# ML estimates (not simulated directly)

Calculations on SmB2C2 [P4/mbm] with ML-r²SCAN yield a bulk resistivity at room temperature of 16.1 μΩ-cm.
Calculations on orthorhombic Tl3S4 [#65] with ML-GGA-PBEsol yield a bulk resistivity at room temperature of 49 μΩ-cm.
With ML-r²SCAN, we obtain for orthorhombic MgCu2Ge [#63] a bulk resistivity at room temperature of 11.7 μΩ-cm.
Calculations on RaSc2Os [Cmcm] with ML-r²SCAN yield a bulk resistivity at room temperature of 71 μΩ-cm.
Calculations on FeLi7 [Fm-3m] with ML-GGA-PBEsol yield a bulk resistivity at room temperature of 21.0 μΩ-cm.
Calculations on tetragonal SrPdSn2Ge [#107] with ML-r²SCAN yield a bulk resistivity at room temperature of 25.1 μΩ-cm.
With ML-PBEsol + SOC, we obtain for monoclinic Y4BBr6 [#15] a bulk resistivity at room temperature of 144 μΩ-cm.
Calculations on cubic ZrRu [#221] with ML-GGA-PBEsol yield a bulk resistivity at room temperature of 4.8 μΩ-cm.
With ML-r²SCAN, we obtain for tetragonal Ta3Se [#129] a bulk resistivity at room temperature of 41.7 μΩ-cm.
Calculations on cubic Co2Si [#225] with ML-r²SCAN yield a bulk resistivity at room temperature of 9.1 μΩ-cm.
Calculations on Ti2V2SiC3 [P63/mmc] with ML-r²SCAN yield a bulk resistivity at room temperature of 44.1 μΩ-cm.
Calculations on hexagonal V4Ni7AsC2S17 [#187] with ML-r²SCAN yield a bulk resistivity at room temperature of 100 μΩ-cm.
Calculations on orthorhombic Mg2Ag5Zn [#55] with ML-GGA-PBEsol yield a bulk resistivity at room temperature of 4.37 μΩ-cm.
Calculations on cubic Hf2MoIr [#225] with ML-r²SCAN yield a bulk resistivity at room temperature of 11.3 μΩ-cm.
With ML-PBEsol + SOC, we obtain for trigonal W3Ru3Cd [#164] a bulk resistivity at room temperature of 43.6 μΩ-cm.
With ML-r²SCAN, we obtain for Ba4NbSiO4 [R3m] a bulk resistivity at room temperature of 88 μΩ-cm.
With ML-r²SCAN, we obtain for HfN [Fm-3m] a bulk resistivity at room temperature of 13.7 μΩ-cm.
Calculations on cubic Pt2RhAl [#225] with ML-PBEsol + SOC yield a bulk resistivity at room temperature of 26.9 μΩ-cm.
Calculations on cubic Hf8MgGaAu2 [#225] with ML-r²SCAN yield a bulk resistivity at room temperature of 101 μΩ-cm.
Calculations on trigonal Mn4Ir3 [#164] with ML-r²SCAN yield a bulk resistivity at room temperature of 28.4 μΩ-cm.
Calculations on hexagonal Hf4ZnPN2 [#187] with ML-r²SCAN yield a bulk resistivity at room temperature of 45.5 μΩ-cm.
With ML-r²SCAN, we obtain for BaSr2Mg4Sb [P-43m] a bulk resistivity at room temperature of 43.9 μΩ-cm.
With ML-r²SCAN, we obtain for tetragonal TiRu5Al4 [#123] a bulk resistivity at room temperature of 10.3 μΩ-cm.
Calculations on hexagonal LuPtSi [#189] with ML-r²SCAN yield a bulk resistivity at room temperature of 38.7 μΩ-cm.
Calculations on cubic Mo2N7 [#229] with ML-GGA-PBEsol yield a bulk resistivity at room temperature of 45.7 μΩ-cm.
Calculations on orthorhombic Sc4Ti3Mn9Ga5 [#38] with ML-r²SCAN yield a bulk resistivity at room temperature of 151 μΩ-cm.
With ML-r²SCAN, we obtain for monoclinic YN2 [#15] a bulk resistivity at room temperature of 29.4 μΩ-cm.
Calculations on orthorhombic YTe3 [#63] with ML-r²SCAN yield a bulk resistivity at room temperature of 22.2 μΩ-cm.
Calculations on tetragonal BaIr2Ga2B [#123] with ML-r²SCAN yield a bulk resistivity at room temperature of 33.6 μΩ-cm.
Calculations on cubic RuIr7 [#225] with ML-r²SCAN yield a bulk resistivity at room temperature of 6.5 μΩ-cm.
Calculations on La7Zr6PdN13 [I4mm] with ML-GGA-PBEsol yield a bulk resistivity at room temperature of 63 μΩ-cm.
With ML-r²SCAN, we obtain for cubic ReRh3Be16Co4 [#215] a bulk resistivity at room temperature of 26.1 μΩ-cm.